A fitted model's guesses for real and hypothetical materials (not calculations).

Ti3Al5Cr2Si10Ni in P4/mmm by ML-r2SCAN → θ$_{Debye}$ 684 K
BaAlZnCu3 in R-3m by ML-r2SCAN → θ$_{Debye}$ 243 K
SbZrAg3 in Cmcm by ML-r2SCAN → θ$_{Debye}$ 223 K
YBiSb2 in P4/mmm by ML-r²SCAN+rVV10 → θ$_{Debye}$ 146 K
C$_2$H$_{13}$B$_{11}$CsNRu in C2/m by ML-r²SCAN+rVV10 → θ$_{Debye}$ 262 K
TaTe$_6$Ti$_2$ in P-3m1 by ML-r²SCAN+rVV10 → θ$_{Debye}$ 196 K
MgAl2Si2Pd5 in P3m1 by ML-r2SCAN → θ$_{Debye}$ 361 K
In$_4$Sc$_5$Ti in P4/mmm by ML-r2SCAN → θ$_{Debye}$ 316 K